Machine-learning estimates (not first-principles results):

GaAs0.8125P0.1875/Hg0.0625Zn0.9375Se0.9375Te0.0625 on GaAs(110)
functional: ML-HSE06+SOC
remark: this method failed a lab check
conduction band step from GaAs0.8125P0.1875 to Hg0.0625Zn0.9375Se0.9375Te0.0625: -0.08 eV

In0.125Ga0.875As0.8125P0.1875–In0.125Ga0.875As0.875P0.125 heterointerface, strained to GaAs (110)
functional: ML-HSE06+SOC
remark: this method failed a lab check
conduction band step from In0.125Ga0.875As0.8125P0.1875 to In0.125Ga0.875As0.875P0.125: -0.03 eV